* non-crystalline Ga22Ge14Se64: an ML model of a learned potential mass per unit volume 4.34 g/cm^3
* non-crystalline 80.2SiO2-19.8Y2O3 (mol%): an ML model of a learned potential mass per unit volume 3.21 g/cm^3